Machine-learning estimates, not calculations

| Formula | Method | Remark | Result |
|---|---|---|---|
| C2/c MgGeO3(110)/Fm-3m NaI(100) interface | ML-predicted r2SCAN+rVV10 | - | separation work 0.4 J m-2 |
| Fm-3m TiN(100)/P6_222 TaGe2(0001) interface | ML-predicted r2SCAN+rVV10 | - | separation work 1.9 J m-2 |
| P4_2/mnm IrO2(110)/Pmn2_1 TaIrTe4(001) interface | ML-predicted r2SCAN+rVV10 | - | separation work 0.8 J m-2 |
| R-3m MoB2(10-14)/Fm-3m Na2Te(111) interface | ML-predicted r2SCAN+rVV10 | this method failed a lab check: work of separation | separation work 0.7 J m-2 |
| film of Re(0001) on NiSi2(111) | ML-predicted r2SCAN+rVV10 | this method has passed no lab check, and failed one on pairs that react | ideal work of separation (W_sep) 4 J m-2 |
| Pnnm PtGe2(101) on P63/mmc Be(10-11) | ML-predicted r2SCAN+rVV10 | - | separation work 2.6 J m-2 |
| C2/m Ni3Sn4(100)/Fd-3m LaNi2(100) interface | ML-predicted r2SCAN+rVV10 | - | separation work 2.7 J m-2 |
| R-3m Bi(01-12)/Cmcm BaPd(010) interface | ML-predicted r2SCAN+rVV10 | - | separation work 1.2 J m-2 |
| R-3 CaSnO3(01-12) on I-42d CuInS2(101) | ML-predicted r2SCAN+rVV10 | - | separation work 0.9 J m-2 |
| R-3m RbLaSe2(0001)/Pnma SrCaGe(100) interface | ML-predicted r2SCAN+rVV10 | - | separation work 0.5 J m-2 |